Surrogate-model predictions

cubic LuMg(110)/cubic ZnTe(110) | estimated r²SCAN+rVV10 (remark: this method failed a lab check: work of separation) | interfacial work of separation: 1.62 J/m2
B2 ThTe(110)/TiAl3-type NbGa3(101) | estimated r²SCAN+rVV10 | interfacial work of separation: 2.07 J/m2
I4/mmm In(101) on P4/mbm Nb3Si2(110) | estimated r²SCAN+rVV10 | interfacial work of separation: 2.59 J/m2
B2 SmRh(100)/orthorhombic Sr2SnS4(100) | estimated r²SCAN+rVV10 (remark: this method failed a lab check: work of separation) | interfacial work of separation: 1.83 J/m2
orthorhombic V3B4(001)/face-centered cubic Th(111) | estimated r²SCAN+rVV10 | interfacial work of separation: 3.64 J/m2
hexagonal Ta2GaC(0001)/AlB2-type YbSi2(10-11) | estimated r²SCAN+rVV10 | interfacial work of separation: 3.74 J/m2
hexagonal Be(0001)/tetragonal GeO2(100) | estimated r²SCAN+rVV10 (remark: this method failed a lab check: work of separation) | interfacial work of separation: 1.45 J/m2
orthorhombic Si2CN4(100)/tetragonal LuPO4(100) | estimated r²SCAN+rVV10 | interfacial work of separation: 0.74 J/m2